Estimates, from a fitted model

# ML-estimated Debye temperature θ_D [K]; ML-estimated total thermal conductivity [W/(m K)]; ML-estimated bulk modulus B [GPa]; ML-estimated formation enthalpy [eV/atom]; ML-estimated Youngs modulus [GPa]
ScSiO: 610 8 122 -2.32 188
Ho7Ge2Ag2: 230 1.1 66 -0.59 91
Ca-Zr-Ta-Nb compound CaZrTaNb: 210 20 78 0.05 77
Nb-Os compound NbOs2: 350 17 329 -0.11 351
LaNi2P1.85Ge0.15: 420 13 116 -1.01 179
Hf-Nb compound Hf0.3Nb0.7: 190 16 142 -0.05 73
iron tantalum sulfide FeTa4S8 (space group P6_3/mmc, No. 194): 300 3.4 83 -1.15 134
TmRu2: 250 14 185 -0.34 138
CuPRh: 310 13 165 -0.46 140
Cu2CaBa2S2O2: 300 1.5 68 -2.05 102
NdPt2P2: 270 16 151 -1.09 162
tantalum cobalt germanide TaCoGe: 410 7.9 207 -0.45 280
cesium zinc oxide CsZnO: 180 1.6 26.3 -1.33 35.0
MnAlCoPd: 360 31 148 -0.46 166
Zn3SnP: 230 13 58 -0.08 63
Cr1.21O1.88Se0.12: 630 6.5 206 -2.23 246
Ho3As6Rh20: 300 9 187 -0.61 189
GeN4Sr4: 330 2.3 76 -0.84 88
Mg-Ga-Ni compound MgGaNi2: 350 68 127 -0.37 123
Co6Mo6V: 450 17 254 -0.06 283
Zn-Bi compound Zn3Bi2: 160 1.8 46.4 -0.02 40.1
Cs4Zr5Mn3Se15: 160 0.72 24.6 -1.42 34.0
manganese cobalt arsenide Mn2CoAs: 360 5.0 134 -0.28 179
Sr2Co2Ni(SO)2: 290 2.3 75 -1.59 103
Ho-Pt-Zn compound HoPt1.78Zn0.22 (space group Pnma, No. 62): 240 11 161 -1.07 173
praseodymium silver cadmium arsenide PrAgCdAs2: 240 1.5 64 -0.73 84
zirconium cadmium antimonide ZrCd2Sb2: 200 2.0 55 -0.36 69
sodium titanium indium oxide Na2Ti2In2O: 270 2.1 64 -0.88 83
Ti4Al20.2S0.8: 540 19 101 -0.32 161
magnesium manganese telluride Mg0.21Mn0.79Te1.77: 190 1.2 36.8 -0.47 52
lutetium silver arsenide LuAgAs2: 240 16 86 -0.73 101
Fe0.65Co0.35Sb2S4: 240 1.2 38.7 -0.37 51